Calculated results with some random noise added

Task: estimate the approximate HSE06 result for F on S's site next to Se on S's site in bulk 2H-MoS2 (remark: F_S–Se_S(0) has its parts in two layers; F_S–Se_S(-1) has its parts in two layers).
Answer: ε(0/-1) referenced to the valence band edge 1.59 eV

Q: What does approximate HSE06 give for substitutional S on the N site immediately neighbouring an interstitial F atom in wurtzite GaN (remark: the host may rearrange around S_N–F_i(+2); F_i can rearrange into a lower defect)?
A: The pair binding energy (S_N(+1) + F_i(+1) → S_N–F_i(+2)) is -0.24 eV.

Q: What does approximate r2SCAN give for Ge on interstitial sites, q = +4 in InGaZnO4 (ordered crystalline) (remark: In r2SCAN a form with the displaced host atom further from the guest, or the host further rearranged, lies up to 0.9 eV below the lowest compact form)?
A: The migration enthalpy (along [0 1 0]) is 2.04 eV.

Task: estimate the approximate HSE06 result for Sn on Si's site next to a vacancy of Si in silicon.
Answer: transition level above valence band (+1/0) -0.05 eV

Q: What does approximate HSE06 give for Li on Al's site next to Zn on Al's site in wurtzite AlN?
A: The stabilization energy of the pair in Li_Al(0) + Zn_Al(0) → Li_Al–Zn_Al(0) is 0.03 eV.

Q: What does approximate HSE06 give for C substituting for O paired with a S atom occupying an O site in α-quartz SiO2?
A: The binding energy associated with C_O(+1) + S_O(0) → C_O–S_O(+1) is 2.43 eV.

Q: What does approximate HSE06 give for a nearest-neighbor pair of calcium on the zirconium site and carbon substituting for oxygen in monoclinic ZrO2 in P21/c (remark: the host may rearrange around Ca_Zr(0))?
A: The binding energy, neutral complex from neutral partners is 4.81 eV.

Q: What does approximate HSE06 give for F on O's site next to S on O's site in monoclinic HfO2 (remark: F_O–S_O(+7) is lower with its parts further apart; F_O–S_O(+7) may not be converged; the host may rearrange around S_O(+6); S_O(+6) may not be converged; a level of F_O–S_O may be missing)?
A: The fixed-charge binding energy for F_O(+1) + S_O(+6) → F_O–S_O(+7) is -0.7 eV.

Task: estimate the approximate r2SCAN result for Zn on Ga moving with a neighbouring V_Ga in the -4 charge state in zinc-blende GaSb (remark: The guest and the vacancy have formal charges of one sign, so they may repel, and be kept together only by the definition).
Answer: migration enthalpy (in all three dimensions) 2.11 eV

Q: What does approximate r2SCAN give for interstitial Ag atoms, q = +1 in quartz-type GeO2?
A: The long-range migration barrier (along [0 0 1]) is 0.12 eV.

Task: estimate the approximate HSE06 result for Al on Y's site next to Si on Y's site in bixbyite Y2O3 (remark: the host may rearrange around Al_Y–Si_Y(+3)).
Answer: location of ε(+3/+2) above the valence band edge 0.38 eV

Task: estimate the approximate HSE06 result for Al on Mg's site next to a vacancy of O in MgO in Fm-3m.
Answer: binding energy with pair and constituents neutral 0.32 eV

Task: estimate the approximate hybrid DFT (HSE06) result for an Al atom occupying a Si lattice site adjacent to a vanadium atom occupying a Si lattice site in 4H-carborundum.
Answer: (0/−) acceptor level above the valence band 2.07 eV

Q: What does approximate HSE06 give for B on Si's site next to interstitial H in hafnon, HfSiO4?
A: The transition level above valence band (0/-2) is 5.9 eV.

Q: What does approximate r2SCAN give for the La interstitial carrying total charge +3 in HfZrO4 (ordered ferroelectric) (remark: r2SCAN's barrier changed by -0.43 eV from the smaller supercell to the larger, so it may not be converged in the cell's size; In r2SCAN a form with the displaced host atom further from the guest, or the host further rearranged, lies up to 0.4 eV below the lowest compact form; The r2SCAN search in 96 sites also met a path whose top is at only about 2.9 eV; The lowest form's or the saddle's largest moves, in the smaller cell and then in HSE06, add up to over 0.8 Å, so HSE06's value is less sure)?
A: The diffusion barrier (along [0 0 1]) is 3.02 eV.

Q: What does approximate r2SCAN give for the B interstitial in the -1 charge state in diamond (unpaired electrons: 2)?
A: The migration barrier (in all three dimensions) is 4.53 eV.

Task: estimate the approximate HSE06 result for interstitial H next to interstitial H in β-Si3N4 in P63/m.
Answer: binding energy for H_i(-1) + H_i(+1) → H_i–H_i(0) 2.94 eV

Task: estimate the approximate HSE06 result for the F_O-N_O complex in β-Ga2O3.
Answer: ε(+1/0) − E_V 1.61 eV

Task: estimate the approximate HSE06 result for a vacancy left by a missing As atom as a nearest neighbour of the In vacancy in In0.5Ga0.5As, with In and Ga in alternate (001) planes (the real alloy is mostly random) (remark: v_In can rearrange into a lower defect).
Answer: binding energy at E_F = the valence band's top 1.89 eV

Q: What does approximate HSE06 give for Zn(i), q = +2 in bulk 2H-WS2?
A: The migration barrier (within the (0 0 1) plane) is 0.95 eV.

Task: estimate the approximate HSE06 result for the H_i-H_i complex in ZB InP.
Answer: energy gain upon H_i(+1) + H_i(+1) → H_i–H_i(+2) -0.45 eV

Q: What does approximate HSE06 give for the 1NN complex of interstitial F with a vacant In site in bixbyite In2O3 (remark: v_In–F_i(-2) can rearrange into a lower defect; the host may rearrange around v_In–F_i(-2); v_In–F_i(-4) may not be converged; v_In–F_i can rearrange into a lower defect; at or just beyond a band edge in HSE06)?
A: The (-2/-4) level measured from the valence band maximum is 2.91 eV.

Task: estimate the approximate HSE06 result for N on the O sublattice as a nearest neighbour of C substituting for Al in α-Al2O3 (remark: C_Al–N_O(-4) has rearranged away from the named sites; C_Al–N_O(-4) may not be converged; C_Al–N_O(-6) can rearrange into a lower defect; C_Al–N_O(-6) has rearranged away from the named sites; some electrons of C_Al–N_O(-6) may be the host's own; C_Al–N_O(-6) may not be converged; the host may rearrange around C_Al–N_O(-6); the host may rearrange around C_Al–N_O(-4)).
Answer: thermodynamic -4/-6 level above the valence band 7.91 eV

Task: estimate the approximate HSE06 result for the 1NN complex of a single B vacancy with Si on the B sublattice in h-BN in P63/mmc (remark: Si_B–v_B(+1) has rearranged away from the named sites; v_B can rearrange into a lower defect).
Answer: binding energy associated with Si_B(+1) + v_B(0) → Si_B–v_B(+1) 2.35 eV

Task: estimate the approximate HSE06 result for a vacant As site paired with a single Si atom replacing As at nearest-neighbour distance in zinc-blende BAs (remark: Si_As–v_As(+1) can rearrange into a lower defect; Si_As–v_As(0) can rearrange into a lower defect; at or just beyond a band edge in HSE06).
Answer: +1/0 thermodynamic level (from VBM) -0.02 eV

Task: estimate the approximate HSE06 result for the nearest-neighbour configuration of one N atom in place of a host Ge atom and B on the Ge sublattice in germanium.
Answer: neutral-state association energy 0.79 eV

Q: What does approximate HSE06 give for a complex of B replacing a Be atom and a F_O substitution in wurtzite BeO in P63mc (remark: B_Be–F_O can rearrange into a lower defect)?
A: The ε(-1/-2) − E_V is 7.78 eV.